Compound; Space group; Theory; Bulk modulus K [GPa]
C6H7CdI2NO; P-1; ML-r²SCAN+rVV10; 12
ordered Pd3Sn0.75Ge0.25; P4/mmm; ML-DFT (PBEsol); 181